Crystal, Theory, Remark, Effective metal work function [eV]
Os3Al gate electrode on a-Al2O3, ML-r2SCAN, a learned potential made the glass; this method failed a lab check, 4.23